Estimates for ideal, clean interfaces

ML-r2SCAN+rVV10 run on fluorite-type PrH₂(110) deposited on bcc Mo(110) finished: work of separation = 2.5 J/m²